Surrogate-model predictions for materials that may not exist

| Compound | Theory | Remark | Formation energy [eV/atom] |
|---|---|---|---|
| silicon potassium oxide glass (K/(Si+K) = 0.14) | ML-r2SCAN+rVV10 | a learned potential made the glass | -2.9 |
| non-crystalline Fe–Ti–Mg (78 at.% Fe, 17 at.% Ti and 5 at.% Mg) | ML-r2SCAN meta-GGA | a learned potential made the glass | 0.1 |